A fitted model's guesses (not simulated directly)

- junction between Ga0.625In0.375As and In0.1875Al0.8125As0.6875Sb0.3125, pseudomorphic on GaAs(001): ML-HSE06+SOC (remark: this method failed a lab check) valence band discontinuity ΔEv (positive if higher in In0.375Ga0.625As) -0.05 eV
- CdS0.1875Se0.8125/InAs on GaSb(110): ML-HSE06+SOC (remark: this method failed a lab check) valence band discontinuity ΔEv (positive if higher in CdS0.1875Se0.8125) -0.89 eV
- In0.1875Ga0.8125As0.3125Sb0.6875/Al0.5Ga0.5Sb on In0.4375Ga0.5625As(110): ML-HSE06+SOC (remark: this method failed a lab check) valence band discontinuity ΔEv (positive if higher in In0.1875Ga0.8125As0.3125Sb0.6875) 0.01 eV
- junction between Al0.5In0.5As and Ga0.9375In0.0625Sb, pseudomorphic on InP(001): ML-HSE06+SOC (remark: this method failed a lab check) valence band discontinuity ΔEv (positive if higher in In0.5Al0.5As) -1.17 eV
- junction between Ge0.5Si0.5 and ZnSe0.8125S0.1875, pseudomorphic on Si0.96875Ge0.03125(001): ML-HSE06+SOC (remark: this method failed a lab check) valence band discontinuity ΔEv (positive if higher in Si0.5Ge0.5) 1.11 eV
- junction between ZnSe0.9375S0.0625 and In0.6875Al0.1875Ga0.125P, pseudomorphic on GaAs(001): ML-HSE06+SOC (remark: this method failed a lab check) valence band discontinuity ΔEv (positive if higher in ZnS0.0625Se0.9375) -0.39 eV
- junction between GaAs and Ga0.75Al0.25Sb, pseudomorphic on In0.375Al0.625As(110): ML-HSE06+SOC (remark: this method failed a lab check) valence band discontinuity ΔEv (positive if higher in GaAs) -0.76 eV
- junction between Zn0.0625Cd0.9375S0.75Se0.25 and In0.125Al0.1875Ga0.6875As, pseudomorphic on InP(001): ML-HSE06+SOC (remark: this method failed a lab check) valence band discontinuity ΔEv (positive if higher in Zn0.0625Cd0.9375S0.75Se0.25) -1.22 eV
- junction between In0.5625Al0.125Ga0.3125As and InP0.75As0.25, pseudomorphic on InP(001): ML-HSE06+SOC (remark: this method failed a lab check) valence band discontinuity ΔEv (positive if higher in In0.5625Al0.125Ga0.3125As) 0.22 eV
- junction between GaN and In0.25Al0.625Ga0.125N, pseudomorphic on Al0.0625Ga0.9375N(0001): ML-HSE06+SOC (remark: this method failed a lab check) valence band discontinuity ΔEv (positive if higher in GaN) 0.13 eV
- junction between Sn0.03125Ge0.96875 and Si, pseudomorphic on Si0.375Ge0.625(001): ML-HSE06+SOC (remark: this method failed a lab check) valence band discontinuity ΔEv (positive if higher in Ge0.96875Sn0.03125) 0.80 eV
- junction between Zn0.625Mg0.375Se0.3125Te0.6875 and Al0.75Ga0.25Sb0.5P0.5, pseudomorphic on In0.875Al0.125As(001): ML-HSE06+SOC (remark: this method failed a lab check) valence band discontinuity ΔEv (positive if higher in Zn0.625Mg0.375Se0.3125Te0.6875) -0.55 eV
- In0.1875Ga0.8125Sb/InAs0.3125P0.6875 on AlP0.5625Sb0.4375(001): ML-HSE06+SOC (remark: this method failed a lab check) valence band discontinuity ΔEv (positive if higher in In0.1875Ga0.8125Sb) 1.19 eV
- junction between InSb0.125As0.875 and Mg0.4375Cd0.5625Se, pseudomorphic on Zn0.5Mg0.5Te(110): ML-HSE06+SOC (remark: this method failed a lab check) valence band discontinuity ΔEv (positive if higher in InAs0.875Sb0.125) 1.28 eV
- junction between Si and Si0.75Ge0.125Sn0.125, pseudomorphic on Si(110): ML-HSE06+SOC (remark: this method failed a lab check) valence band discontinuity ΔEv (positive if higher in Si) -0.63 eV
- junction between Hg0.6875Cd0.3125S0.8125Se0.1875 and ZnTe, pseudomorphic on ZnTe(110): ML-HSE06+SOC (remark: this method failed a lab check) valence band discontinuity ΔEv (positive if higher in Hg0.6875Cd0.3125S0.8125Se0.1875) -0.53 eV
- junction between MgTe0.3125Se0.6875 and MgTe0.625S0.375, pseudomorphic on GaSb(001): ML-HSE06+SOC (remark: this method failed a lab check) valence band discontinuity ΔEv (positive if higher in MgSe0.6875Te0.3125) -0.29 eV
- junction between In0.375Al0.625As0.375P0.625 and Ge0.78125Si0.21875, pseudomorphic on Si(001): ML-HSE06+SOC (remark: this method failed a lab check) valence band discontinuity ΔEv (positive if higher in In0.375Al0.625As0.375P0.625) -0.92 eV
- junction between Al0.25Ga0.75As0.75P0.25 and Al0.0625Ga0.9375As0.6875P0.3125, pseudomorphic on GaAs(001): ML-HSE06+SOC (remark: this method failed a lab check) valence band discontinuity ΔEv (positive if higher in Al0.25Ga0.75As0.75P0.25) -0.09 eV
- junction between Ga0.1875Al0.8125Sb and Al0.0625Ga0.9375As0.4375Sb0.5625, pseudomorphic on AlP0.3125Sb0.6875(001): ML-HSE06+SOC (remark: this method failed a lab check) valence band discontinuity ΔEv (positive if higher in Al0.8125Ga0.1875Sb) 0.02 eV
- junction between GaSb0.6875As0.3125 and GaSb, pseudomorphic on InP(001): ML-HSE06+SOC (remark: this method failed a lab check) valence band discontinuity ΔEv (positive if higher in GaAs0.3125Sb0.6875) -0.27 eV
- In0.75Ga0.25As/Al0.5Ga0.5As0.3125Sb0.6875 on In0.048Ga0.952As(001): ML-HSE06+SOC (remark: this method failed a lab check) valence band discontinuity ΔEv (positive if higher in In0.75Ga0.25As) -0.39 eV
- junction between Al0.375Ga0.625As0.625P0.375 and Al0.25Ga0.75As0.8125Sb0.1875, pseudomorphic on GaAs(001): ML-HSE06+SOC (remark: this method failed a lab check) valence band discontinuity ΔEv (positive if higher in Al0.375Ga0.625As0.625P0.375) -0.51 eV
- In0.6875Al0.3125As/In0.1875Al0.8125As0.125Sb0.875 on GaSb(001): ML-HSE06+SOC (remark: this method failed a lab check) valence band discontinuity ΔEv (positive if higher in In0.6875Al0.3125As) -0.31 eV
- AlAs0.5625P0.4375/Al0.25Ga0.75As on GaAs(001): ML-HSE06+SOC (remark: this method failed a lab check) valence band discontinuity ΔEv (positive if higher in AlAs0.5625P0.4375) -0.59 eV
- junction between Ga0.5In0.5As and In0.0625Al0.9375As0.4375P0.5625, pseudomorphic on In0.125Al0.875Sb(001): ML-HSE06+SOC (remark: this method failed a lab check) valence band discontinuity ΔEv (positive if higher in In0.5Ga0.5As) 0.37 eV
- junction between In0.625Al0.0625Ga0.3125P and In0.875Ga0.125As0.875P0.125, pseudomorphic on GaAs(001): ML-HSE06+SOC (remark: this method failed a lab check) valence band discontinuity ΔEv (positive if higher in In0.625Al0.0625Ga0.3125P) -0.68 eV
- junction between InAs and ZnTe0.9375Se0.0625, pseudomorphic on GaSb(001): ML-HSE06+SOC (remark: this method failed a lab check) valence band discontinuity ΔEv (positive if higher in InAs) 0.10 eV
- junction between CdS and Al0.1875Ga0.8125As0.5P0.5, pseudomorphic on AlAs0.55Sb0.45(001): ML-HSE06+SOC (remark: this method failed a lab check) valence band discontinuity ΔEv (positive if higher in CdS) -1.32 eV
- junction between InP0.125As0.875 and GaP0.0625As0.9375, pseudomorphic on GaAs(110): ML-HSE06+SOC (remark: this method failed a lab check) valence band discontinuity ΔEv (positive if higher in InAs0.875P0.125) 0.40 eV
- Si0.15625Ge0.84375/Cd0.25Mg0.75S0.75Se0.25 on GaAs(001): ML-HSE06+SOC (remark: this method failed a lab check) valence band discontinuity ΔEv (positive if higher in Si0.15625Ge0.84375) 2.32 eV
- junction between Al0.125In0.875P and Al0.875In0.125As, pseudomorphic on GaAs(001): ML-HSE06+SOC (remark: this method failed a lab check) valence band discontinuity ΔEv (positive if higher in In0.875Al0.125P) -0.01 eV